Estimated by a model fitted to DFT

crystal, method, remark, ideal work of separation (W_sep) [J/m2]
WC(10-11) grown on MoP2(010), estimated r²SCAN+rVV10, -, 2.7
P63/mmc Hf(10-11) on R3m BaTiO3(11-20), estimated r²SCAN+rVV10, this method failed a lab check: work of separation, 2.7
TiRu(100) grown on TaNi3(010), estimated r²SCAN+rVV10, -, 6.1
Mg(0001) grown on Fe3C(110), estimated r²SCAN+rVV10, -, 2
Li3NbO4(100) grown on MgS(100), estimated r²SCAN+rVV10, -, 0.6
CuAu(001) grown on Ge2As2Te5(0001), estimated r²SCAN+rVV10, this method failed a lab check: work of separation, 1.5
Ni3P(110) grown on FeNi3(111), estimated r²SCAN+rVV10, -, 3.6
AcH2(110) grown on ZnGa2O4(110), estimated r²SCAN+rVV10, this method failed a lab check: work of separation, 2.8
NbSb2(10-1) grown on Al(100), estimated r²SCAN+rVV10, -, 1.1
ScPd3(111) grown on MgAg(111), estimated r²SCAN+rVV10, -, 2.5
P-43m Cu3NbS4(100) on P63mc GaN(11-20), estimated r²SCAN+rVV10, -, 1.2
Nb2Se(100) grown on ZnV2O6(001), estimated r²SCAN+rVV10, this method failed a lab check: work of separation, 1.6
Rb2HgO2(001) grown on NdS2(010), estimated r²SCAN+rVV10, -, 0.6
Fd-3m Si(111) on Fm-3m ThO2(111), estimated r²SCAN+rVV10, -, 1.2
FeSn(20-21) grown on CrB(111), estimated r²SCAN+rVV10, -, 3
Fe4N(111) grown on Si2N2O(100), estimated r²SCAN+rVV10, this method failed a lab check: work of separation, 3.1
NaN3(11-20) grown on Ca2ZnN2(110), estimated r²SCAN+rVV10, -, 0.4
ThIr5(0001) grown on MgAu(110), estimated r²SCAN+rVV10, -, 3.5
I4/mcm Ta2Si(101) on P-6m2 ZrTe(10-10), estimated r²SCAN+rVV10, -, 1.5
CuAu(001) grown on PbBi2S4(001), estimated r²SCAN+rVV10, this method failed a lab check: work of separation, 1.8
Zn(0001) grown on B13C2(0001), estimated r²SCAN+rVV10, -, 2.3
In2S3(001) grown on CsPbF3(100), estimated r²SCAN+rVV10, -, 0.6
BaF2(110) grown on InS(010), estimated r²SCAN+rVV10, -, 0.5
Fe3Al(110) grown on Au(100), estimated r²SCAN+rVV10, -, 3.6